- intermetallic Ta2Cu3Sn [P4/mmm, tetragonal]: ML-DFT (r2SCAN) reflectance (λ = 633 nm) 53.0 %
- YGa3S6 [R-3], at 300 K: ML-DFT (r2SCAN) median mean free path of heat carriers 25.2 nm
- bismuth scandium chromium oxide Bi2ScCrO6 [R3, rhombohedral], for T = 300 K: ML-r2SCAN+U heat-capacity-weighted mean anharmonic linewidth relative to frequency (%) 3.89
- MgS1−xTex (x = 0.5)/In0.125Al0.5625Ga0.3125Sb heterojunction on GaSb(001): ML-HSE06 with spin–orbit coupling predicted energy gap of the second layer 1.21 eV
- BaBiBS4 [P21/m, monoclinic]: ML-r2SCAN+rVV10 shifted to the HSE06 gap predicted optical absorption onset relative to E_g 0.239 eV
- Sr2InPd4Zn3 [P-4m2]: ML-DFT (r2SCAN) bulk modulus B 78 GPa
- holmium zirconium oxide Ho2ZrO5 [P21/c, monoclinic]: ML-DFT (r2SCAN) E_coh per atom 7.40 eV atom⁻¹
- Fe9Bi7OF38 (010) [Cm, monoclinic], from the bulk band edges: ML-r2SCAN+U conduction band minimum below the vacuum level 4.02 eV
- barium lutetium bismuth oxide Ba2LuBiO6 [R-3, rhombohedral]: ML-DFT (r2SCAN) predicted V(∂E_g^dir/∂V) -7.56 eV
- MgF2(100) on CsO(013), lattice match 2: ML-r2SCAN+rVV10 interface dipole (ID) 1.13 eV
- cesium indium magnesium bromide CsInMgBr6 [P312, trigonal]: ML-r2SCAN+rVV10 effective mass of conduction electrons within the a–b plane 0.76 m0
- Na(110)/Ta-terminated Ta2N(10−11): ML-r2SCAN+rVV10 (remark: this method failed a lab check) effective work of adhesion min(W_sep, 2γ_metal) 0.53 J m-2